At the ML-r2SCAN+U level, Cr5O9 (P2/c) shows an average sound speed v$_{avg}$ of 5.3 km/s.
According to ML-DFT-PBEsol, hexagonal LaRuAl (P$\bar{6}$2m, hexagonal) has a maximum local magnetic moment of 0.16 Bohr magnetons.